This document contains no calculations or measurements, only machine-learned estimates of what each named method would give. Some random noise has been added.

Density functional theory with ML-estimated HSE06 puts the association energy (energy cost of separating the pair) for neutral defects for a Co–Ni defect pair (Co_{i}–Ni_{Ga}) in cubic GaAs at about 0.9 eV.
According to ML-estimated HSE06, the binding energy (positive if they attract) (between neutral defects) for the complex formed by interstitial Pt and Ga at the Zr position in monoclinic HfZrO4 (Pc, alloy with ordered site occupancy) equals about 5.9 eV.
In the ML-estimated HSE06 description of a vacant oxygen site next to oxygen-site antimony in hexagonal La$_2$O$_3$, the pairing energy (neutral pair from neutral constituents, positive if bound) is about 3.7 eV.
With ML-estimated HSE06, the binding energy for neutral pair from neutral constituents (positive means attraction) for the Cu self-interstitial complexed with an interstitial Fe atom in cuprite (Cu2O) is 0.77 eV.
The ML-estimated HSE06 number for the binding energy E_b (neutral pair from neutral constituents, energy cost of separating the pair) of a complex of a zirconium interstitial defect and antimony on the selenium site in zinc blende ZnSe is 3.3 eV.
Here the complex binding energy (neutral pair from neutral constituents, positive means attraction) for the antimony-lithium pair (Sb_Si–Li_i) in alpha-quartz SiO2 (#154) is given by ML-estimated HSE06 as 1.80 eV.
ML-estimated HSE06 | the Zn–P complex (Zn_{i}–P_{O}) in θ-Al2O3 (C2/m) | E_bind (neutral defects, energy released on pairing) | 4.10 eV
Entry for a Ge–F defect pair (Ge$_{\mathrm{B}}$–F$_{\mathrm{i}}$) in zinc-blende BN: ML-estimated HSE06 binding energy (positive if they attract) (between neutral defects) = 3.6 eV.
